# Predictions of a model fitted to DFT for known or invented materials (not first-principles results)

PrPdSb (P63/mmc) | ML-DFT (r2SCAN) | plasma frequency: 1.77 eV
In0.1875Ga0.8125As0.9375P0.0625/InGaP (43.75% In) heterojunction (substrate: InP(001)) | ML-HSE06+SOC (remark: this method failed a lab check) | hole barrier from the first layer into the second: 0.32 eV
tetragonal V(CO3)2 (vanadium(IV) carbonate) (P-421m) | ML-hybrid DFT (HSE06) | predicted band gap: 2.97 eV
In0.875Ga0.125As0.375P0.625/InAlAs (12.5% In) heterojunction (substrate: InP(001)) | ML-HSE06+SOC (remark: this method failed a lab check) | hole barrier from the first layer into the second: 0.10 eV